Task: estimate the ML-r²SCAN result for GdPd$_2$ intermetallic (Fd$\bar{3}$m).
Answer: transverse speed of sound 2.10 km s⁻¹

Task: estimate the ML-r²SCAN result for Zr5Ta5Ti12Mo18 (Pmc21).
Answer: cohesion energy calculated with SO coupling 5.73 eV/atom

Task: estimate the ML-r²SCAN shifted to the HSE06 gap result for V$_2$TbHoO$_6$ (vanadium terbium holmium oxide) (Fm$\bar{3}$m).
Answer: Abbe's number 13.8

Task: estimate the ML-r²SCAN + SOC result for H12C9INO7 (P-1).
Answer: spin splitting of the conduction band 0.0 meV

Q: What does ML-r²SCAN give for Sc$_4$NbCo$_5$ intermetallic (P4/mmm)?
A: The normalized volume derivative of the magnetic moment, (V/M)(dM/dV) is 1.76.

Task: estimate the ML-r²SCAN result for AsO(VO$_4$) (P4/n).
Answer: phonon contribution to the static permittivity 8.3

Task: estimate the ML-r²SCAN result for Lu$_4$Hf$_3$O$_{12}$ (lutetium hafnium oxide) (P$\bar{1}$) (evaluated at temperature T = 300 K).
Answer: specific-heat-weighted anharmonic phonon linewidth in percent of frequency 2.31

Task: estimate the ML-r²SCAN result for cadmium aluminum selenide (CdAl$_2$Se$_4$) (P$\bar{4}$2m).
Answer: estimated V(∂E$_g$^dir/∂V) -3.85 eV